compound  space group  system  functional  remark  result
rhombohedral scandium germanide Sc8Ge  R-3  (2-1-13) surface  ML-r2SCAN  -  work function 3.5 eV
orthorhombic barium lanthanum sulfide BaLa2S4  Pnma  -  ML-r2SCAN  -  G 26 GPa
WB4  P63/mmc  -  ML-r2SCAN  -  intrinsic resistivity at 300 K 13 μΩ·cm
cubic La(111)/Ti2AlC(0001)  -  -  ML-r²SCAN+rVV10  this method failed a lab check  W_sep 2.8 J m⁻²
cubic Zr-Ir-Bi compound ZrIrBi  F-43m  (110) surface, from the bulk band edges  ML-r2SCAN  -  ionization potential 4.1 eV
largely disordered LuIn/amorphous Al2O3 gate stack, with 4.5 O/nm² at the interface  -  -  ML-r2SCAN  a learned potential made the glass  work per unit area to separate the interface without relaxation 3.6 J m⁻²
monoclinic MgMn2FeGeO5  C2  -  ML-r²SCAN+U  -  bulk modulus 127 GPa
RuPd3  I4/mmm  (101) surface  ML-r2SCAN  -  γ_surf 2.0 J m⁻²
amorphous silicon magnesium scandium titanium oxynitride (Si0.42Mg0.32Sc0.17Ti0.09O0.953N0.428)  -  -  ML-r2SCAN  a learned potential made the glass  predicted electronic band gap taking tail states into account 2.5 eV
amorphous B0.42Ca0.27Lu0.23O0.08 (ρ = 2.800 g/cm³)  -  -  ML-r²SCAN+rVV10  a learned potential made the glass  formation energy -0.4 eV/atom
amorphous As31Si13Te56  -  -  ML-r²SCAN+D3  a learned potential made the glass  formation energy 0.1 eV/atom
trigonal Ge2As2Se5  P-3m1  (0001) surface  ML-r²SCAN+rVV10  -  ionization potential 5.2 eV
orthorhombic Sr2BO2(OH)  Pnma  -  ML-r2SCAN  -  high-frequency dielectric constant ε_∞ 3.0
orthorhombic rubidium potassium gallium antimonide Rb2KGaSb2  Ibam  (011) surface  ML-r²SCAN+rVV10  -  ionization potential 3.2 eV
monoclinic Mg2Ga2PN5  Pc  -  ML-r²SCAN and r²SCAN+rVV10  -  static dielectric constant 9
monoclinic K4LaSc2BiTe8  Pm  (111) surface  ML-r2SCAN  -  γ_surf 0.3 J m⁻²
Au3Lu on amorphous ZrO2  -  -  ML-r2SCAN  a learned potential made the glass  work per unit area to separate the interface without relaxation 2.1 J m⁻²
PdFe2S4  I-42d  -  ML-HSE06  -  high-frequency dielectric constant ε_∞ 10
cubic NdP (neodymium monophosphide)  Fm-3m  (210) surface, from the bulk band edges  ML-HSE06  4f levels left out  ionization potential 4.1 eV
tetragonal MnO2 (manganese(IV) oxide)  I-42d  (102) surface  ML-r²SCAN+D4  -  γ_surf 0.9 J m⁻²
Zn0.375Cd0.625Se/Hg0.5Zn0.5S on InP(001)  -  -  ML-HSE06+SOC  this method failed a lab check  conduction band step from Zn0.375Cd0.625Se to Hg0.5Zn0.5S -0.4 eV
AlGaP2  P-4m2  P on Ga's site  ML-HSE06  further charges may be stable  transition level ε(0/+1) measured from the VBM 1.4 eV
tetragonal Fr3K9Cu4H12Cl4  P-4m2  -  ML-r2SCAN  -  m_h 7 mₑ
amorphous Fe0.95La0.05  -  -  ML-r2SCAN  a learned potential made the glass  mass density (ρ) 7.5 g/cm³
InxGa1−xAs (x = 0.6875)/In0.6875Ga0.3125As0.5P0.5 (substrate: InP(001))  -  -  ML-HSE06+SOC  this method failed a lab check  conduction band step from In0.6875Ga0.3125As to In0.6875Ga0.3125As0.5P0.5 0.2 eV
orthorhombic Ce4PSe3Cl3  Cmc21  (010) surface, from the bulk band edges  ML-r2SCAN  -  ionization potential 4.5 eV
ZnS/ZnS1−xSex (x = 0.5) (substrate: AlAs0.5Sb0.5(001))  -  -  ML-HSE06+SOC  this method failed a lab check  conduction band step from ZnS to ZnS0.5Se0.5 0.0 eV
orthorhombic magnesium manganese oxide MgMnO3  Pnnm  -  ML-r²SCAN+U  -  predicted VBM–CBM gap 2.1 eV
amorphous Si35Al32Mg22Ni11 oxynitride with 50% N  -  -  ML-r²SCAN+rVV10  a learned potential made the glass  mass density (ρ) 3.1 g/cm³
BaTiO3/LaScO3 on LaInO3(001)  -  -  an ML model of a dielectric-dependent hybrid+SOC  this method failed a lab check  conduction band step from BaTiO3 to LaScO3 2.7 eV
orthorhombic scandium iridium telluride Sc7Ir2Te2  Imm2  -  ML-PBEsol  -  G 38 GPa
trigonal chromium titanium selenide CrTi3Se6  P-31c  -  ML-r2SCAN  -  bulk modulus 58 GPa